Machine-learning estimates, not calculations

Crystal & Symmetry & Case & Method & Result \\
\hline
wurtzite GaN & P63mc & Be interstitial beside Ti at a Ga site & ML-predicted HSE06 & stabilization energy of the pair in Ti_Ga(+1) + Be_i(+2) → Ti_Ga–Be_i(+3) -0.85 eV \\
β-Ga2O3 & - & interstitial Cu next to interstitial Cu & ML-estimated HSE06 & binding energy (positive if they attract) (Fermi level at the host's own trapped hole's level) -1 eV \\
bulk hexagonal BN & - & Fe atom at an interstitial site beside a vacant B site & estimated HSE06 & binding energy of the neutral pair 6.6 eV \\
w-AlN & - & nearest-neighbour configuration of a single Ga atom replacing Al and I at a site normally held by N & ML-estimated HSE06 & energy gain upon Ga_Al(0) + I_N(0) → Ga_Al–I_N(0) 0.48 eV \\
cubic Y2O3 & Ia-3 & Se on the O sublattice as a nearest neighbour of Se occupying one O site & ML-HSE06 & pair binding energy (Se_O(-1) + Se_O(-1) → Se_O–Se_O(-2)) 0.52 eV \\
zircon-type ZrSiO4 & - & C at a site normally held by Si and the Zr monovacancy side by side & estimated HSE06 & binding energy in the neutral charge state 1.08 eV \\
HfO2 & Pca21 & substitutional K on the Hf site as a nearest neighbour of Si substituting for O & ML-HSE06 & binding energy in the neutral charge state 7 eV \\
alpha-Al2O3 & - & Li-on-Al substitution with Zr on the Al sublattice as its nearest neighbour & surrogate HSE06 & binding energy (positive if they attract) (between neutral defects) 5.89 eV \\
4H-SiC & - & nearest-neighbor pair of a hydrogen atom at an interstitial site and a Sb_Si substitution & estimated HSE06 & neutral binding energy 2.6 eV \\
β-Si3N4 & - & complex of Sn on the Si sublattice and the Ca-on-Si substitution at nearest-neighbour separation & surrogate HSE06 & charge-conserving binding energy for Ca_Si(-2) + Sn_Si(0) → Ca_Si–Sn_Si(-2) -0.06 eV \\
crystalline InGaZnO4, with Ga and Zn ordered in rows & - & As on the Ga sublattice and the B-on-In substitution side by side & ML-estimated HSE06 & binding energy (positive if they attract) (As_Ga(0) + B_In(0) → As_Ga–B_In(0)) 0.39 eV \\
rutile TiO2 & P42/mnm & Zn_Ti substitutional defect as a nearest neighbour of interstitial Be & ML-HSE06 & binding energy in the neutral charge state 5.76 eV \\
zinc-blende CdTe & - & Li interstitial next to the Fe_Cd substitutional defect & ML-estimated HSE06 & binding energy (positive if they attract) (between neutral defects) 0.11 eV \\
wurtzite ZnO & - & extra, interstitial Ni atom beside a vacancy on the O site & surrogate HSE06 & binding energy with pair and constituents neutral 0.53 eV \\
zinc-blende GaAs & - & nearest-neighbor pair of a vacant arsenic site and titanium at a gallium site & surrogate HSE06 & association energy for Ti_Ga(0) + v_As(-1) → Ti_Ga–v_As(-1) 0.76 eV \\
zinc-blende SiGe & F-43m & B_Si substitution next to a Co_i interstitial, an ordered alloy & ML-predicted HSE06 & binding energy (positive if they attract) (Fermi level at the conduction band's bottom) 0.43 eV \\
cubic CaF2 & - & nearest-neighbour configuration of one Be atom in place of a host Ca atom and the Se_F substitutional defect & ML-predicted HSE06 & binding energy (positive if they attract) (Be_Ca(0) + Se_F(-1) → Be_Ca–Se_F(-1)) 1.6 eV \\
silicon & - & substitutional selenium on the silicon sublattice beside scandium replacing a silicon atom & estimated HSE06 & pair binding energy at total charge 0 1.38 eV \\
bixbyite O3Sc2 & - & magnesium dopant on a scandium site paired with a vanadium interstitial defect & ML-HSE & E_bind for Mg_Sc′ + vanadium_i^••• → (Mg_Sc-vanadium_i)^•• (energy released on pairing) 1.39 eV \\
ceria (CeO2) & Fm-3m & Fe in place of one Ce atom next to Sn at a Ce site & ML-estimated HSE06 & complex binding energy, Fe_Ce(-1) + Sn_Ce(0) → Fe_Ce–Sn_Ce(-1) 0.19 eV \\
CuAu-I ordered InGaAs2 & P-4m2 & Si on In's site next to interstitial Li, an ordered alloy & estimated HSE06 & binding energy associated with Si_In(+1) + Li_i(+1) → Si_In–Li_i(+2) -0.4 eV \\
zinc-blende ZnS & - & sodium at a zinc site paired with oxygen substituting for sulfur & ML-HSE06 & binding energy (positive if they attract) (Na_Zn(-1) + O_S(+1) → Na_Zn–O_S(0)) 1.36 eV \\
monoclinic ZrO2 & - & substitutional In on the Zr site in the first coordination shell of one Al atom in place of a host Zr atom & ML-estimated HSE06 & binding energy of the complex formed via Al_Zr(-1) + In_Zr(-1) → Al_Zr–In_Zr(-2) 0.02 eV \\
rhombohedral LaAlO3 & - & Cl atom occupying an O site next to an O vacancy & estimated HSE06 & binding energy (positive if they attract) (Fermi level at mid-gap) 0.15 eV \\
germanium & - & Al on Ge's site next to Te on Ge's site & ML-estimated HSE06 & energy released by the reaction Al_Ge(-1) + Te_Ge(+2) → Al_Ge–Te_Ge(+1) 0.84 eV \\
cubic In2O3 & - & Ta on In's site next to interstitial H & ML-estimated HSE06 & binding energy for all-neutral constituents -0.59 eV \\
HfSiO4 & I41/amd & extra H atom between lattice sites in the first coordination shell of one As atom in place of a host O atom & ML-estimated HSE06 & binding energy of the +4 complex -0.32 eV \\
sinoite (Si2N2O) & - & single S atom replacing O and F on the N sublattice side by side & estimated HSE06 & binding energy (positive if they attract) (between neutral defects) 0.85 eV \\
diamond & - & interstitial Li and a single C interstitial side by side & ML-predicted HSE06 & defect-pair binding energy for C_i(-1) + Li_i(0) → C_i–Li_i(-1) 5.38 eV \\
cubic BAs & F-43m & first-neighbour pair formed by one Al atom in place of a host B atom and one H atom in an interstitial position & ML-HSE06 & defect-pair binding energy for Al_B(0) + H_i(-1) → Al_B–H_i(-1) 0.21 eV \\
α-quartz SiO2 & - & Sc_Si-Te_O pair & ML-estimated HSE06 & binding energy for E_F pinned at the conduction band's bottom 0.34 eV \\
cubic GaSb & - & Be substituting for Ga and one Mg atom in place of a host Ga atom on neighbouring sites & ML-HSE06 & binding energy (positive if they attract) (between neutral defects) -0.21 eV \\